* Zr6ZnSn2 (space group P-62m): ML-r2SCAN absorptive part of the interband relative permittivity at 1.25 eV 26.4
* PdAu2Fe2 (space group R-3m): ML-r2SCAN absorptive part of the interband relative permittivity at 1.25 eV 24.7
* Zr8Ni3Ag (space group C222): ML-r2SCAN absorptive part of the interband relative permittivity at 1.25 eV 42.0
* Zr4LaMg (space group P4/mmm): ML-r2SCAN absorptive part of the interband relative permittivity at 1.25 eV 35.7
* TiGeSe (space group P4/nmm): ML-r2SCAN absorptive part of the interband relative permittivity at 1.25 eV 14.8
* Ba2Mg8PtAu (space group Cmm2): ML-r2SCAN absorptive part of the interband relative permittivity at 1.25 eV 25.2
* Sr2PtIn (space group P4/mmm): ML-r2SCAN absorptive part of the interband relative permittivity at 1.25 eV 14.3
* Zn5Sn4As4Pt13 (space group P-31m): ML-r2SCAN absorptive part of the interband relative permittivity at 1.25 eV 32.0
* Ir4Ag2Ni3 (space group C2/m): ML-r2SCAN absorptive part of the interband relative permittivity at 1.25 eV 56.0
* RuAgGa2 (space group Cmme): ML-r2SCAN absorptive part of the interband relative permittivity at 1.25 eV 18.7
* LaCu5 (space group Cmmm): ML-r2SCAN absorptive part of the interband relative permittivity at 1.25 eV 28.3
* V6Cu5Ag6Pt2O (space group P-4m2): ML-r2SCAN absorptive part of the interband relative permittivity at 1.25 eV 37.0